Values estimated by a neural network for materials that may not exist (not first-principles results):

We ran ML-r2SCAN on amorphous silicon tungsten magnesium oxynitride (Si0.76W0.18Mg0.06O1.196N0.616) (remark: a learned potential made the glass) and found that its static dielectric constant is 7.14.
We ran ML-r2SCAN on a-Si0.51Ti0.37Ta0.12Ox (remark: a learned potential made the glass) and found that its static dielectric constant is 9.0.
We ran ML-r2SCAN on amorphous zirconium hafnium aluminum silicon oxynitride (Zr0.63Hf0.2Al0.12Si0.05O1.637N0.202) (remark: a learned potential made the glass) and found that its static dielectric constant is 21.3.
We ran ML-r2SCAN on a-Si0.65Zn0.2B0.12Ca0.03Ox (remark: a learned potential made the glass) and found that its static dielectric constant is 5.17.
When amorphous N39Zr34Al18Hf9 oxide is calculated with ML-r2SCAN (remark: a learned potential made the glass), the static dielectric constant is 13.9.
When amorphous Si43N49H8 at 2.816 g/cm³ is calculated with ML-r2SCAN (remark: a learned potential made the glass), the static dielectric constant is 8.6.
When a-S0.43Sb0.36La0.21 is calculated with ML-r2SCAN (remark: a learned potential made the glass), the static dielectric constant is 28.5.
We ran ML-r2SCAN on a-Te0.78Hf0.12Zn0.08Si0.02Ox (remark: a learned potential made the glass) and found that its static dielectric constant is 19.2.
When a-Si0.69Al0.19Sr0.12Ox is calculated with ML-r2SCAN (remark: a learned potential made the glass), the static dielectric constant is 5.56.
When a-Ti0.35Hf0.28Al0.22Sr0.15Ox is calculated with ML-r2SCAN (remark: a learned potential made the glass), the static dielectric constant is 17.2.
We ran ML-r2SCAN on a-Si0.75B0.19Al0.06Ox (remark: a learned potential made the glass) and found that its static dielectric constant is 3.79.
We ran ML-r2SCAN on a-La0.48Ta0.39Pb0.13Ox (remark: a learned potential made the glass) and found that its static dielectric constant is 22.2.
When amorphous Sn45Zn42Ga13 oxide is calculated with ML-r2SCAN (remark: a learned potential made the glass), the static dielectric constant is 14.2.
We ran ML-r2SCAN on amorphous yttrium aluminum boron oxynitride (Y0.5Al0.47B0.03O0.766N0.49) (remark: a learned potential made the glass) and found that its static dielectric constant is 15.4.
We ran ML-r2SCAN on a-Ta0.73Zn0.27Ox (remark: a learned potential made the glass) and found that its static dielectric constant is 18.1.
When amorphous Nb75Mo25 oxide is calculated with ML-r2SCAN (remark: a learned potential made the glass), the static dielectric constant is 21.3.